HgAgVO4 [P-1], at 300 K / ML-r²SCAN / percentage of the inverse lifetime of heat-carrying phonons due to four-phonon collisions: 20.8
CrWO5 [C2/c], at 300 K / ML-r2SCAN+U / percentage of the inverse lifetime of heat-carrying phonons due to four-phonon collisions: 8.9
monoclinic HfBa3Se5 [C2/c, no. 15], at 300 K / ML-r2SCAN+rVV10 / percentage of the inverse lifetime of heat-carrying phonons due to four-phonon collisions: 9.8
monoclinic Ni2In2Na4S7 [P21, no. 4], at 300 K / ML-r²SCAN / percentage of the inverse lifetime of heat-carrying phonons due to four-phonon collisions: 17.3
rhombohedral Ir2Al2BaO7 [R32, no. 155], at 300 K / ML-r²SCAN / percentage of the inverse lifetime of heat-carrying phonons due to four-phonon collisions: 10.2
tetragonal In2SrBaSe5 [I4/mcm, no. 140], at 300 K / ML-r²SCAN / percentage of the inverse lifetime of heat-carrying phonons due to four-phonon collisions: 14.7
monoclinic Nb2Hf2Dy2N2O9 [P2, no. 3], at 300 K / ML-r²SCAN / percentage of the inverse lifetime of heat-carrying phonons due to four-phonon collisions: 5.8
FeCoSi6As4P4 [P-1], at 300 K / ML-r²SCAN / percentage of the inverse lifetime of heat-carrying phonons due to four-phonon collisions: 3.19
orthorhombic PbGeS2 [Pmc21, no. 26], at 300 K / ML-r²SCAN / percentage of the inverse lifetime of heat-carrying phonons due to four-phonon collisions: 11.2
orthorhombic Tm3Ca2Cs3S8 [C222, no. 21], at 300 K / ML-r2SCAN+rVV10 / percentage of the inverse lifetime of heat-carrying phonons due to four-phonon collisions: 9.1
MnSe2O4 [P21/c], at 300 K / ML-r²SCAN / percentage of the inverse lifetime of heat-carrying phonons due to four-phonon collisions: 12.8
rhombohedral LiSr3Ca3B3O9F4 [R3m, no. 160], at 300 K / ML-r²SCAN / percentage of the inverse lifetime of heat-carrying phonons due to four-phonon collisions: 21.5
RbMgAs [P4/nmm], at 300 K / ML-r²SCAN / percentage of the inverse lifetime of heat-carrying phonons due to four-phonon collisions: 9.9
triclinic BiZnO5As [P-1, no. 2], at 300 K / ML-r2SCAN+U / percentage of the inverse lifetime of heat-carrying phonons due to four-phonon collisions: 9.2
triclinic Y12Si5S28 [P1, no. 1], at 300 K / ML-r2SCAN+rVV10 / percentage of the inverse lifetime of heat-carrying phonons due to four-phonon collisions: 6.9
Lu2AgVO6 [R3], at 300 K / ML-r2SCAN+U / percentage of the inverse lifetime of heat-carrying phonons due to four-phonon collisions: 12.5